crystal, symmetry, system, method, remark, result
"melt-quenched amorphous SnO2-In2O3-WO3 (28 mol% WO3 and 22 mol% In2O3, balance SnO2)", -, -, ML-r2SCAN+rVV10, a learned potential made the glass, volumetric mass density 6.75 g/cm³
TaGaC3N4F10, C2/c, -, ML-r2SCAN+rVV10, -, shear modulus 9.1 GPa
"junction between GaAsSb (81.25% Sb) and AlAs, coherently strained to (110)-oriented InAs0.25P0.75", -, -, ML-HSE06 + spin-orbit coupling, this method failed a lab check, band offset CBM(AlAs) − CBM(GaAs0.1875Sb0.8125) 0.00 eV
6H-SiC(000-1)/PdCoO2 interface, -, -, ML-r2SCAN with HSE06 band edges, this method failed a lab check, E_c − E_F at the interface 1.51 eV
Ti5P3C, P63/mcm, (11-22) surface plane, ML-RPBE, -, adsorption energy of atomic oxygen at the GGA-RPBE level -2.14 eV
Au2Zn8Ga, C2/m, -, ML-DFT (r2SCAN), -, ρ(300 K) 12.7 μΩ·cm
single-layer BiOI/TiSe2 interface, -, -, ML-r2SCAN+rVV10, -, rigid work of separation 0.24 J/m2
film of a-Ta0.9Zr0.1O1.49N0.64 on Si, -, -, ML-r2SCAN with hybrid band edges, a learned potential made the glass; this method failed a lab check, CBO (barrier for electrons) 0.22 eV
Mg4Se3S, P3221, -, ML-DFT (r2SCAN), -, direction-averaged coefficient of linear thermal expansion (CLTE) at 300 K 9.4 ppm/K
body-centered cubic Sr, -, dilute Y solute, ML-DFT (r2SCAN), -, solution energy referenced to the solute's elemental chemical potential 0.85 eV
"melt-quenched amorphous Ta2O5-In2O3-SnO2 (20 mol% In2O3 and 18.2 mol% SnO2, balance Ta2O5)", -, -, ML-DFT (r2SCAN), a learned potential made the glass, static dielectric constant ε_0 17.5
Cs2CdGeSe4, C2/c, -, ML-r2SCAN+rVV10, -, "κ_L (avg., isotopically pure, 300 K, r2SCAN-BTE) 0.307 W m⁻¹ K⁻¹"
HfZn3As3, P4/mmm, (112) surface plane, ML-DFT (r2SCAN), -, WF 4.36 eV
Sr2CaInN3, P4/mmm, "(101) surface plane, from the bulk band edges", ML-DFT (r2SCAN), -, ionization potential 2.42 eV
ZnSe(001)/La interface, -, -, ML-DFT (r2SCAN), -, interfacial energy -4.34 J/m2
melt-quenched amorphous Se36Si31Zr33, -, -, ML-r2SCAN+rVV10, a learned potential made the glass, formation energy E_f -0.83 eV/atom